Output of a DFT surrogate for known or invented materials (not simulated directly)

ML-r2SCAN shifted to the HSE06 gap predicts that Ba2ScNbAl2O9 (Cc) has a direct contribution to the absorption coefficient at 589 nm of 0.0 per μm.